Surrogate-model predictions for known or invented materials (not calculations)

Compound & Symmetry & Functional & Figure of merit ρλ along the optimal transport axis [×10⁻¹⁶ Ω m²] \\
\hline
Sc$_4$Sn$_3$Ge$_2$S$_4$O$_2$ & Cm, #8 & ML-DFT-r2SCAN & 19.9 \\
EuY$_2$Pa$_3$Te$_{12}$ & P$\bar{3}$, #147 & ML-r2SCAN+rVV10 & 62.5 \\